Surrogate-model predictions

Within estimated r2SCAN+rVV10, a film of Ti₅Si₄(101) on thallium hexachloroplatinate (100) (remark: this method failed a lab check: work of separation) is found to have a work of separation of 1.2 J/m².
Within estimated r2SCAN+rVV10, a film of MnPd(110) on Cu₃Sn(100) is found to have a work of separation of 2.7 J/m².
Within estimated r2SCAN+rVV10, a film of Ni₂In₃(011̄1) on holmium monotelluride (100) is found to have a work of separation of 1.3 J/m².
Within estimated r2SCAN+rVV10, a film of platinum silicide (100) on tantalum hemicarbide (101̄0) is found to have a work of separation of 4.7 J/m².
Within estimated r2SCAN+rVV10, R-3m Ti5Al2C3(0001) on P63/mmc Tc(10-10) is found to have a work of separation of 5.2 J/m².
Pm-3m FeNi3(111) on Fm-3m VH2(111) was studied in estimated r2SCAN+rVV10, where its work of separation equals 3.6 J/m².
Within estimated r2SCAN+rVV10, P-3m1 Ni2In3(10-10) on I4/m Ti5Se4(100) is found to have a work of separation of 1 J/m².
Im-3m V(100) on I4/mmm TaNi2(001) was studied in estimated r2SCAN+rVV10, where its work of separation equals 4.5 J/m².
a film of niobium arsenide (103) on PtCoO₂(011̄2) was studied in estimated r2SCAN+rVV10, where its work of separation equals 1.7 J/m².
Within estimated r2SCAN+rVV10, a film of lead telluride (100) on InGaSb₂(001) [zincblende (100)] is found to have a work of separation of 0.7 J/m².
cerium(111)/quartz-structured germanium dioxide (0001) was studied in estimated r2SCAN+rVV10 (remark: this method failed a lab check: a work of adhesion's change between two substrates), where its work of separation equals 0.8 J/m².
a film of gold(100) on yttrium tetraboride (110) was studied in estimated r2SCAN+rVV10, where its work of separation equals 3 J/m².
P6/mmm HfB2(10-11) on Pm-3m CoAl(110) was studied in estimated r2SCAN+rVV10, where its work of separation equals 4.1 J/m².
a film of zinc germanium phosphide (110) on SrN₂O₆(110) was studied in estimated r2SCAN+rVV10, where its work of separation equals 0.3 J/m².
Within estimated r2SCAN+rVV10, a film of Co₂MnGa(110) on gold(111) is found to have a work of separation of 3 J/m².
Within estimated r2SCAN+rVV10, nickel(111)/sodium tantalate (001) (remark: this method failed a lab check: a work of adhesion's change between two substrates) is found to have a work of separation of 1.2 J/m².
Within estimated r2SCAN+rVV10, P213 CoSi(100) on P63/mmc Hf2S(10-10) is found to have a work of separation of 2.7 J/m².
Within estimated r2SCAN+rVV10, a film of Sr₃SnO(100) on tungsten mononitride (101̄0) is found to have a work of separation of 1.9 J/m².
Within estimated r2SCAN+rVV10, a film of boron phosphide (111)A on tungsten diselenide (0001) is found to have a work of separation of 0.7 J/m².
Within estimated r2SCAN+rVV10, a film of NbGa₃(112) on tantalum digermanide (101̄1) is found to have a work of separation of 2.4 J/m².
a film of gold(100) on SrPd₂(100) was studied in estimated r2SCAN+rVV10, where its work of separation equals 2.6 J/m².
Within estimated r2SCAN+rVV10, Pnma SrRuO3(100) on R-3 CaPdF6(01-12) (remark: this method failed a lab check: work of separation) is found to have a work of separation of 3 J/m².
a film of TmTl(111) on HoAuSn(110) was studied in estimated r2SCAN+rVV10 (remark: this method failed a lab check: work of separation), where its work of separation equals 2 J/m².
P-3m1 Sc2C(01-11) on P63/mmc Zr(0001) was studied in estimated r2SCAN+rVV10, where its work of separation equals 2.7 J/m².
a film of Pd₇Se₄(010) on calcium oxide (100) was studied in estimated r2SCAN+rVV10 (remark: this method failed a lab check: work of separation), where its work of separation equals 1.1 J/m².
a film of BaNb₄O₆(100) on actinium oxychloride (001) was studied in estimated r2SCAN+rVV10 (remark: this method failed a lab check: work of separation), where its work of separation equals 0.7 J/m².
Within estimated r2SCAN+rVV10, Cu₃Au(111)/titanium monosilicide (210) (remark: this method has passed no lab check, and failed one on pairs that react) is found to have a work of separation of 2.8 J/m².
Within estimated r2SCAN+rVV10, a film of xenon difluoride (101) on calcium selenide (100) is found to have a work of separation of 0.6 J/m².
a film of tantalum nitride (101̄1) [P6̄m2] on PtCoO₂(0001) was studied in estimated r2SCAN+rVV10, where its work of separation equals 6.7 J/m².
Within estimated r2SCAN+rVV10, a film of Hf₃Al₃C₅(0001) on Co₂MnSi(111) is found to have a work of separation of 3.5 J/m².
Pnma Ir2Si(010) on Immm Nb3B4(001) was studied in estimated r2SCAN+rVV10, where its work of separation equals 5 J/m².
Ru(0001) on NbSi2(0001) (C40 structure) was studied in estimated r2SCAN+rVV10 (remark: this method has passed no lab check, and failed one on pairs that react), where its work of separation equals 4.8 J/m².